Machine-learning estimates, not calculations

Task: estimate the ML-estimated HSE06 result for a defect pair of a Mg atom occupying a Si lattice site and a vanadium interstitial in 3C-silicon carbide.
Answer: binding energy E_b for neutral pair from neutral constituents (energy released on pairing) 4.51 eV

Task: estimate the ML-estimated HSE06 result for a defect pair of a Ge atom occupying a Ga lattice site and a Zn atom occupying a Ga lattice site (Ge_Ga–Zn_Ga) in gallium nitride.
Answer: binding energy E_b for Ge_Ga⁺ + Zn_Ga⁻ → (Ge_Ga–Zn_Ga)⁰ (energy released on pairing) 0.52 eV

Q: What does estimated HSE06 give for a defect pair of an As atom occupying an O lattice site and a Be interstitial (As_O–Be_i) in quartz-type germania?
A: The binding energy E_b for As_O⁻ + Be_i²⁺ → (As_O–Be_i)⁺ (energy released on pairing) is 2.56 eV.

Q: What does ML-estimated HSE06 give for interstitial Be next to interstitial H in C in Fd-3m?
A: The binding energy E_b for Be_i⁰ + H_i⁰ → (Be_i–H_i)⁰ (energy released on pairing) is 2.39 eV.

Task: estimate the surrogate HSE06 result for a defect pair of a Nb atom occupying an Al lattice site and a Li interstitial (Nb_Al–Li_i) in alpha-aluminum oxide in R-3c, no. 167.
Answer: binding energy E_b for Nb_Al⁻ + Li_i⁻ → (Nb_Al–Li_i)²⁻ (energy released on pairing) 1.61 eV

Q: What does ML-predicted HSE06 give for Cr_i diffusion in hafnia in Pca21, no. 29 (polar orthorhombic, charge state +2)?
A: The migration barrier is 2.82 eV.

Q: What does ML-predicted HSE06 give for a defect pair of an As atom occupying a N lattice site and a B atom occupying an Al lattice site (As_N–B_Al) in aluminum nitride?
A: The binding energy E_b for As_N⁰ + B_Al⁰ → (As_N–B_Al)⁰ (energy released on pairing) is 1.19 eV.

Q: What does ML-r²SCAN give for Ar_i diffusion in zirconium dioxide in P42/nmc, no. 137 (tetragonal, charge state 0)?
A: The migration barrier is 1.38 eV.